Estimates for ideal, clean interfaces

[surrogate r2SCAN+rVV10] P-31c Ti6O (10-10) on top of P6/mmm YCo5 (10-10): work of separation = 5.16 J/m²
[surrogate r2SCAN+rVV10] I4/m Nb21S8 (110) on top of Pm-3m LuPd (110): work of separation = 2.91 J/m²
[surrogate r2SCAN+rVV10] I4/mmm In (110) on top of I4/mmm La2BiO2 (103): work of separation = 0.85 J/m²
[surrogate r2SCAN+rVV10] F-43m LiZnN(110) on P42/mnm MgTa2O6(100): work of separation = 0.75 J/m²
[surrogate r2SCAN+rVV10] Fm-3m Co2FeAl(100) on R3m MoS2(0001) (remark: this method failed a lab check: work of separation): work of separation = 1.97 J/m²
[surrogate r2SCAN+rVV10] Pnma Ir2Si(001) on Cmcm Nb2B3(010): work of separation = 4.88 J/m²
[surrogate r2SCAN+rVV10] P-3m1 Ta2C (10-10) on top of Pm-3m LaPb3 (110): work of separation = 2.92 J/m²
[surrogate r2SCAN+rVV10] TiAl (101)/Ti-terminated Ti3AlC2 (0001) (312 MAX structure) (remark: this method has passed no lab check, and failed one on pairs that react): work of separation = 3.92 J/m²
[surrogate r2SCAN+rVV10] Pnnm FeSe2 (001) on top of P42/mnm TiO2 (100): work of separation = 0.43 J/m²
[surrogate r2SCAN+rVV10] P63/mmc Ti2AlC (0001) on top of P63/mmc Re (10-10): work of separation = 5.54 J/m²
[surrogate r2SCAN+rVV10] Fd-3m ZrMo2 (111) on top of Fd-3m Si (100) (remark: this method failed a lab check: work of separation): work of separation = 4.37 J/m²
[surrogate r2SCAN+rVV10] Pnma Pt2Ge3(001) on P63/mmc Ho(10-10): work of separation = 3.41 J/m²
[surrogate r2SCAN+rVV10] Pnnm InS(010) on F-43m BP(110): work of separation = 1.89 J/m²
[surrogate r2SCAN+rVV10] P63/mmc Cr2AlC (0001) on top of P6222 NbSi2 (0001): work of separation = 5.51 J/m²
[surrogate r2SCAN+rVV10] P4/nmm LaCuOS(001) on P42/nmc HfO2(001): work of separation = 0.82 J/m²
[surrogate r2SCAN+rVV10] Pm-3m TmMg (110) on top of Pm-3m ZrRh3 (111): work of separation = 3.63 J/m²
[surrogate r2SCAN+rVV10] NiAl (110)/MgO (110) (rock salt structure) (remark: this method failed a lab check: a work of adhesion's change between two substrates): work of separation = 1.98 J/m²
[surrogate r2SCAN+rVV10] P213 PtAl (100) on top of P-3m1 PtTe2 (0001): work of separation = 1.16 J/m²
[surrogate r2SCAN+rVV10] Fm-3m NbN(100) on Fm-3m PtSn2(110): work of separation = 1.4 J/m²
[surrogate r2SCAN+rVV10] P63/mmc Co(10-11) on Fm-3m VN(100): work of separation = 2.95 J/m²
[surrogate r2SCAN+rVV10] Cmmm Nb5B6(010) on F-43m GaN(110) (remark: this method failed a lab check: work of separation): work of separation = 3.71 J/m²
[surrogate r2SCAN+rVV10] Pm-3m BaZrO3 (110) on top of I-42d MgSiAs2 (101): work of separation = 1.19 J/m²
[surrogate r2SCAN+rVV10] F-43m BeS (110) on top of Fm-3m Xe (111): work of separation = 0.13 J/m²
[surrogate r2SCAN+rVV10] Fm-3m Co (110) on top of Fd-3m MgRh2O4 (110) (remark: this method failed a lab check: work of separation): work of separation = 2.79 J/m²